Approximate values from a learned model (not calculations):

ML-HSE06+SOC predicts that the AlP0.5As0.5/zinc selenide interface, coherently strained to (001)-oriented GaAs (remark: this method failed a lab check) has a VBO (first layer relative to the second layer) of 0.3 eV.

ML-HSE06+SOC predicts that the In0.375Al0.4375Ga0.1875As0.3125Sb0.6875/Zn0.375Cd0.1875Mg0.4375Se interface, coherently strained to (001)-oriented InP (remark: this method failed a lab check) has a VBO (first layer relative to the second layer) of 1.8 eV.

ML-HSE06+SOC gives the indium arsenide/Cd0.625Hg0.375Se interface, coherently strained to (001)-oriented InP (remark: this method failed a lab check) a VBO (first layer relative to the second layer) of 0.5 eV.

ML-HSE06+SOC predicts that the In0.375Al0.625As0.375P0.625/Al0.625In0.375P interface, coherently strained to (001)-oriented InP (remark: this method failed a lab check) has a VBO (first layer relative to the second layer) of 0.1 eV.

ML-HSE06+SOC predicts that Al0.1875Ga0.8125As/GaP on In0.1875Al0.8125P(001) (remark: this method failed a lab check) has a VBO (first layer relative to the second layer) of 0.4 eV.

ML-HSE06+SOC predicts that the zinc oxide/Al0.8125In0.1875N interface, coherently strained to (0001)-oriented In0.125Al0.875N (remark: this method failed a lab check) has a VBO (first layer relative to the second layer) of 0.4 eV.

ML-HSE06+SOC gives the Ge0.71875Si0.28125/Ge0.5625Si0.4375 interface, coherently strained to (001)-oriented Si0.21875Ge0.78125 (remark: this method failed a lab check) a VBO (first layer relative to the second layer) of 0.1 eV.

ML-HSE06+SOC gives GaSb/In0.0625Al0.9375P0.125Sb0.875 on GaAs(001) (remark: this method failed a lab check) a VBO (first layer relative to the second layer) of 0.5 eV.

ML-HSE06+SOC gives In0.3125Al0.6875As0.125P0.875/Al0.6875Ga0.3125Sb on InAs0.6875Sb0.3125(001) (remark: this method failed a lab check) a VBO (first layer relative to the second layer) of -0.5 eV.

ML-HSE06+SOC gives the In0.9375Al0.0625As0.5P0.5/Ga0.4375Al0.5625As interface, coherently strained to (001)-oriented In0.875Al0.125P (remark: this method failed a lab check) a VBO (first layer relative to the second layer) of 0.0 eV.

ML-HSE06+SOC predicts that GaP0.5Sb0.5/In0.4375Al0.5625As0.5P0.5 on GaSb(001) (remark: this method failed a lab check) has a VBO (first layer relative to the second layer) of 0.6 eV.

ML-HSE06+SOC gives In0.375Ga0.625As/AlAs0.6875Sb0.3125 on In0.125Ga0.875As(001) (remark: this method failed a lab check) a VBO (first layer relative to the second layer) of 0.1 eV.

ML-HSE06+SOC predicts that the CdSe0.6875S0.3125/indium arsenide interface, coherently strained to (110)-oriented GaSb (remark: this method failed a lab check) has a VBO (first layer relative to the second layer) of -0.9 eV.

ML-HSE06+SOC gives the germanium/Al0.8125In0.1875As interface, coherently strained to (001)-oriented InP (remark: this method failed a lab check) a VBO (first layer relative to the second layer) of 1.0 eV.

ML-HSE06+SOC gives Al0.375Ga0.625As/AlAs0.9375P0.0625 on Ge(110) (remark: this method failed a lab check) a VBO (first layer relative to the second layer) of 0.4 eV.

ML-HSE06+SOC predicts that the ZnSe0.5625S0.4375/GaSb0.0625P0.9375 interface, coherently strained to (001)-oriented Zn0.8125Cd0.1875Se (remark: this method failed a lab check) has a VBO (first layer relative to the second layer) of -0.9 eV.